Machine-learning estimates, not calculations

Task: estimate the surrogate r2SCAN+rVV10 result for Re(0001) in contact with LaAlO3(11−20) (rhombohedral perovskite structure) (remark: this method failed a lab check: a work of adhesion's change between two substrates).
Answer: reversible work per unit area to separate the interface into two free surfaces 1.5 J m⁻²

Task: estimate the surrogate r2SCAN+rVV10 result for rhombohedral Bi(01-12) on top of cubic YPd3(111).
Answer: work per unit area to separate the interface into two free surfaces 1.9 J m⁻²

Task: estimate the surrogate r2SCAN+rVV10 result for P63/mmc NiSb(10-10) on Pm-3m SrHg(100).
Answer: work per unit area to separate the interface into two free surfaces 1.8 J m⁻²

Q: What does surrogate r2SCAN+rVV10 give for P42/mnm CoGa3(111) on Cmce Ga(001)?
A: The work per unit area to separate the interface into two free surfaces is 1.7 J m⁻².

Task: estimate the surrogate r2SCAN+rVV10 result for P6/mmm YCu5(10-10) on Pnma Ir2Si(100).
Answer: work per unit area to separate the interface into two free surfaces 4.4 J m⁻²

Task: estimate the surrogate r2SCAN+rVV10 result for P63/mcm Ti5Si3(10-10) on P63mc AlN(10-10) (remark: this method failed a lab check: work of separation).
Answer: work per unit area to separate the interface into two free surfaces 2.7 J m⁻²

Q: What does surrogate r2SCAN+rVV10 give for monoclinic Nb2Se(001) on top of orthorhombic Sr3GeO(010) (remark: this method failed a lab check: work of separation)?
A: The work per unit area to separate the interface into two free surfaces is 1.2 J m⁻².

Task: estimate the surrogate r2SCAN+rVV10 result for fluorite ThO2(111) on top of cubic C(110).
Answer: work per unit area to separate the interface into two free surfaces 1.6 J m⁻²